Approximate values from a learned model for materials that may not exist.

CuInGaO4 [P21/m] by ML-r2SCAN → shear modulus 60 GPa
Au1 Ho1 K3 Te8 U1 [P4/nbm] by ML-r²SCAN+rVV10 → shear modulus 16.7 GPa
Na2CuAl2 [R-3m] by ML-r2SCAN → shear modulus 15.6 GPa
Ni3 Sn2 Sr1 [P6/mmm] by ML-r2SCAN → shear modulus 41.6 GPa
As2 Mn1 O4 [R-3m] by ML-r²SCAN+rVV10 → shear modulus 17.5 GPa
Cu1 Hf1 In2 [P4/mmm] by ML-r2SCAN → shear modulus 58 GPa
TiTaN [P4/nmm] by ML-r2SCAN → shear modulus 106 GPa
As1 Fe1 Nb1 Ni1 [P-1] by ML-r²SCAN+rVV10 → shear modulus 72 GPa
Ca2IrZn [Amm2] by ML-r2SCAN → shear modulus 24.9 GPa
Hf2 Nb1 Tl1 [P4/mmm] by ML-r2SCAN → shear modulus 48.5 GPa
Ge27 O9 Zr32 [P31m] by ML-r2SCAN → shear modulus 80 GPa
Co7 H38 Sc1 Yb14 [I4mm] by ML-r²SCAN+D4 → shear modulus 49.1 GPa
Br17 Cd15 F2 H18 O21 Tl3 [P-1] by ML-r²SCAN+rVV10 → shear modulus 12.7 GPa
S2 Se5 Tb5 [C2/m] by ML-r²SCAN+rVV10 → shear modulus 39.6 GPa
C1 Fe2 Si1 V1 [Cmcm] by ML-r2SCAN → shear modulus 97 GPa
Ca4 Co3 H11 [P-1] by ML-r2SCAN → shear modulus 39.4 GPa
Ba1 Mn1 P2 V1 [I-4m2] by ML-r2SCAN → shear modulus 38.2 GPa
O36 Sr16 Ti9 Zn4 [Pmn2₁] by ML-r²SCAN+U → shear modulus 66 GPa
Ge1 K2 Pd1 S5 Sn2 [P1] by ML-r2SCAN → shear modulus 9.7 GPa
Hf3Ti3BeGe2 [P-62m] by ML-PBEsol → shear modulus 83 GPa
C1 Gd3 Se2 [C2/m] by ML-r2SCAN → shear modulus 59 GPa
Ba2La3Si7 [I4/mmm] by ML-r2SCAN → shear modulus 34.4 GPa
Mo2 O8 Rb3 [C2/c] by ML-r²SCAN+U → shear modulus 10.0 GPa
Br3 Fr1 Rb2 [P-3m1] by ML-r²SCAN+rVV10 → shear modulus 6.4 GPa
As4 Ge3 Mg1 Mn1 Re9 [C2/m] by ML-r2SCAN → shear modulus 74 GPa
BaPrGe3 [Cmcm] by ML-r2SCAN → shear modulus 28.3 GPa
Ir3 Mg4 O11 Pd1 [Pmmn] by ML-r2SCAN → shear modulus 69 GPa
Cl13 Fe7 Li5 O3 [P1] by ML-r²SCAN+U → shear modulus 13.8 GPa
Ba3Mg9Ti3In2 [C2/m] by ML-r2SCAN → shear modulus 19.0 GPa
Ag4 Ga3 Hf3 Sn5 [R3m] by ML-r2SCAN → shear modulus 36.8 GPa
B1 Cr2 O6 Sm1 [R32] by ML-r2SCAN → shear modulus 94 GPa
Cu2 Sn2 Zr1 [I4/mmm] by ML-r2SCAN → shear modulus 25.9 GPa